Approximate values from a learned model for real and hypothetical materials.

## FeB<sub>4</sub> on GaN (000-1)
ML-r²SCAN results
interfacial energy γ: 1.89 J m⁻²

## V on AlSb (001)
ML-r²SCAN results
interfacial energy γ: 0.76 J m⁻²